# A fitted model's guesses for known or invented materials (not calculations)

| crystal | method | remark | formation energy per atom [eV/atom] |
|---|---|---|---|
| amorphous Ge36Si17Se26Te21 | ML-r²SCAN+D3 | a learned potential made the glass | -0.03 |
| amorphous As39Te53S8 | ML-r²SCAN+D3 | a learned potential made the glass | 0.10 |
| amorphous Si18Sb63Te19 | ML-r²SCAN+D3 | a learned potential made the glass | 0.05 |
| amorphous As59Y21Al20 oxide | ML-DFT-r2SCAN | a learned potential made the glass | -2.53 |